Estimated by a model fitted to DFT

| formula | method | work of separation [J/m²] |
|---|---|---|
| rhombohedral LaCuO3 (11-20) on top of fcc Al (100) | ML-estimated r2SCAN+rVV10 | 4.14 |
| hexagonal Ni3N (0001) on top of cubic ZrC (100) | ML-estimated r2SCAN+rVV10 | 3.39 |
| cubic AlP (100) on top of tetragonal BiOBr (001) | ML-estimated r2SCAN+rVV10 | 0.48 |
| cubic TaN (100) on top of cubic SrMg (110) | ML-estimated r2SCAN+rVV10 | 1.54 |